Surrogate-model predictions

compound & symmetry & system & functional & remark & result \\
\hline
monoclinic Ga2O3 & - & (Ca_{Ga} + Sb_{Ga}) complex & estimated HSE06 & shallow levels aren't counted & trap level Et − Ev (+/-) 3.78 eV \\
monoclinic HfO2 & #14 & (C_{O} + Na_{Hf}) complex & surrogate HSE06 & shallow levels aren't counted & trap level Et − Ev (0/-) 3.71 eV \\
SnO2 & P42/mnm & N migration by the interstitial mechanism, rutile, charge -1 & surrogate r²SCAN & - & migration barrier 1.54 eV \\
SiC & #216 & migration of the Li_{Si}–V_{Si} pair, 3C, singly negative & ML-predicted r²SCAN & - & migration barrier 4.36 eV \\
2H-MoS2 & #194 & (Hf_{Mo} + N_{S}) complex & surrogate HSE06 & shallow levels aren't counted & trap level Et − Ev (0/-) 0.1 eV \\
bixbyite In2O3 & #206 & (Mo_{In} + Si_{In}) complex & surrogate HSE06 & - & binding energy Eb (positive if bound) for Mo_{In}⁺ + Si_{In}⁺ ⇌ (Mo_{In}–Si_{In})²⁺ -0.07 eV \\
ordered Hf0.5Zr0.5O2 & #7 & (Al_{Zr} + Sr_{Hf}) complex, an ordered alloy & ML-estimated HSE06 & - & binding energy Eb (positive if bound) for Al_{Zr}⁰ + Sr_{Hf}⁰ ⇌ (Al_{Zr}–Sr_{Hf})⁰ 1.35 eV \\
Si & #227 & migration of the Re_{Si}–V_{Si} pair, diamond-cubic, singly negative & surrogate r²SCAN & - & migration barrier 2.08 eV \\
C & #227 & Cd_{i} diffusion, diamond-cubic, doubly positive & ML-r²SCAN & - & migration barrier 2.56 eV \\
alpha-quartz SiO2 & - & (S_{O} + Si_{i}) complex & ML-HSE06 & shallow levels aren't counted & trap level Et − Ev (0/-) 6.29 eV \\
cuprite Cu2O & - & (C_{i} + H_{i}) complex & estimated HSE06 & - & binding energy Eb (positive if bound) for C_{i}⁻ + H_{i}⁰ ⇌ (C_{i}–H_{i})⁻ 1.69 eV \\
AlN & #186 & migration of the Te_{N}–V_{N} pair, wurtzite, doubly negative & surrogate r²SCAN & - & migration barrier 5.04 eV \\
anatase TiO2 & I41/amd & interstitial Co next to interstitial Ni & ML-HSE06 & - & binding energy Eb (positive if bound) for Co_{i}³⁺ + Ni_{i}²⁺ ⇌ (Co_{i}–Ni_{i})⁵⁺ -0.46 eV \\
alpha-Al2O3 & #167 & (Ti_{Al} + Mn_{i}) complex & surrogate HSE06 & shallow levels aren't counted & trap level Et − Ev (+/0) 5.09 eV \\
zinc-blende InP & F-43m & Ga on P's site next to interstitial In & ML-HSE06 & - & binding energy Eb (positive if bound) for Ga_{P}⁰ + In_{i}²⁺ ⇌ (Ga_{P}–In_{i})²⁺ 1.56 eV \\
monoclinic ZrO2 & - & (Sb_{Zr} + Si_{Zr}) complex & ML-estimated HSE06 & shallow levels aren't counted & trap level Et − Ev (2-/3-) 5.03 eV \\
rutile GeO2 & #136 & (As_{Ge} + Cr_{i}) complex & surrogate HSE06 & shallow levels aren't counted & trap level Et − Ev (2+/+) 2.4 eV \\
cubic Sc2O3 & Ia-3 & La on Sc's site next to interstitial C & ML-predicted HSE06 & - & binding energy Eb (positive if bound) for La_{Sc}⁰ + C_{i}⁴⁺ ⇌ (La_{Sc}–C_{i})⁴⁺ 0.23 eV \\
α-BeO & - & (P_{O} + Y_{Be}) complex & surrogate HSE06 & shallow levels aren't counted & trap level Et − Ev (+/0) 3.02 eV \\
MgO & #225 & (As_{O} + Hf_{Mg}) complex & ML-HSE06 & shallow levels aren't counted & trap level Et − Ev (0/-) 6.07 eV \\
hexagonal GaN & - & (Ba_{Ga} + Re_{Ga}) complex & estimated HSE06 & - & binding energy Eb (positive if bound) for Ba_{Ga}⁰ + Re_{Ga}³⁺ ⇌ (Ba_{Ga}–Re_{Ga})³⁺ 0.5 eV \\
α-Ge & - & (Ni_{Ge} + H_{i}) complex & ML-HSE06 & shallow levels aren't counted & trap level Et − Ev (+/-) 0.1 eV \\
sinoite (Si2N2O) & - & (Mo_{Si} + Mo_{Si}) complex & estimated HSE06 & - & binding energy Eb (positive if bound) for Mo_{Si}⁺ + Mo_{Si}²⁺ ⇌ (Mo_{Si}–Mo_{Si})³⁺ -0.99 eV \\